Calculated results with some random noise added

When the nearest-neighbour configuration of one Sb atom in place of a host Si atom and the Si_i defect in diamond cubic Si is calculated with approximate HSE06, the binding energy, neutral complex from neutral partners is 1.18 eV.
When Si on Zr's site next to interstitial F in monoclinic ZrO2 is calculated with approximate HSE06 (remark: Si_Zr–F_i can rearrange into a lower defect; the host may rearrange around Si_Zr–F_i(+2); F_i(+1) can rearrange into a lower defect; F_i can rearrange into a lower defect), the binding energy (Fermi level at the host's own trapped hole's level) is 0.02 eV.
When C at a P site paired with a Si atom occupying an In site in zinc-blende InP in F-43m is calculated with approximate HSE06, the stabilization energy of the pair in C_P(-1) + Si_In(+1) → C_P–Si_In(0) is 0.84 eV.
When Sr on Hf's site next to interstitial H in monoclinic HfO2 in P21/c is calculated with approximate HSE06, the equilibrium binding energy at mid-gap is 1.09 eV.
When Ta on Sn's site next to a vacancy of Sn in rutile SnO2 is calculated with approximate HSE06 (remark: the host may rearrange around Ta_Sn–v_Sn(0); Ta_Sn–v_Sn can rearrange into a lower defect; the host may rearrange around v_Sn(-1); v_Sn can rearrange into a lower defect), the reaction energy gain for Ta_Sn(+1) + v_Sn(-1) → Ta_Sn–v_Sn(0) is 1.82 eV.
We ran approximate HSE06 on a complex of a phosphorus atom occupying a nitrogen site and a hydrogen interstitial in wurtzite GaN in P63mc and found that its binding energy associated with P_N(0) + H_i(-1) → P_N–H_i(-1) is 0.35 eV.
When a nearest-neighbor pair of a missing O atom and Si substituting for Ga in beta-Ga2O3 is calculated with approximate HSE06, the charge-conserving binding energy for Si_Ga(+1) + v_O(0) → Si_Ga–v_O(+1) is -1.05 eV.
When the 1NN complex of the Ga-on-Si substitution with the As_Si substitutional defect in zinc-blende SiGe in F-43m (an ordered alloy) is calculated with approximate HSE06 (remark: As_Si–Ga_Si(0) can rearrange into a lower defect), the Fermi-level-dependent binding energy at the conduction band's bottom is 0.3 eV.
When a single C atom replacing N adjacent to O occupying one N site in hexagonal BN is calculated with approximate HSE06, the charge-neutral pair binding energy is 3.95 eV.
We ran approximate HSE06 on the La_Ca substitutional defect and a single F interstitial on neighbouring sites in fluorite CaF2 (remark: the host may rearrange around La_Ca–F_i(-1)) and found that its binding energy (positive if they attract) (La_Ca(0) + F_i(-1) → La_Ca–F_i(-1)) is 0.71 eV.
We ran approximate HSE06 on P at a site normally held by Te with a single Al atom replacing Zn as its nearest neighbour in ZnTe in F-43m and found that its binding energy when E_F lies at the conduction band's bottom is 0.62 eV.
When the nearest-neighbour configuration of F at a site normally held by O and an extra H atom between lattice sites in Hf0.5Zr0.5O2 in hafnia's polar orthorhombic form, with Hf and Zr in alternate (001) planes is calculated with approximate HSE06, the binding energy (positive if they attract) (Fermi level at the conduction band's bottom) is 0.83 eV.